# Machine-learning estimates for real and hypothetical materials

ML-r²SCAN+rVV10 with HSE06 band edges run on W(100) contact to ML GaSe (remark: this method failed a lab check) finished: n-type Schottky barrier height = 1.70 eV
ML-HSE06 run on La1 S6 Sb1 Ti1 (Pnma), S self-interstitial (remark: further charges may be stable) finished: (0/+1) CTL above the VBM = 0.63 eV
ML-r²SCAN+U and HSE06 run on Ca1 Ni2 O4 (P2/c) finished: high-frequency dielectric constant = 5.18
ML-r²SCAN run on Hg3 K2 Sb1 (Fmmm) finished: estimated band gap = 0.00 eV
ML-r²SCAN with hybrid band edges run on Ti0.8Ga0.2O1.9 in contact with SiGe (remark: a learned potential made the glass; this method failed a lab check) finished: electron tunneling barrier = 0.55 eV
ML-HSE06 run on Cl1 H8 N2 Pt1 Si12 (C2) finished: high-frequency dielectric constant = 6.45
ML-r²SCAN run on cesium indium pyrophosphate (P2_1/c) finished: high-frequency dielectric constant = 2.64
ML-r²SCAN+rVV10 with HSE06 band edges run on PtSi(101) [Pnma]/TiO2(100) [P4_2/mnm], lattice match 3 (remark: this method failed a lab check) finished: n-type Schottky barrier height = 0.47 eV